{"compound": "ilmenite-type ZnTiO3 (0001)–Bi (0001) interface", "method": "ML-r2SCAN+rVV10 with HSE06 band edges", "Schottky barrier to the conduction band [eV]": 2.3}
{"compound": "fluorite-type SrF2 (110)–Fe (110) interface", "method": "ML-r2SCAN+rVV10 with HSE06 band edges", "Schottky barrier to the conduction band [eV]": 3.2}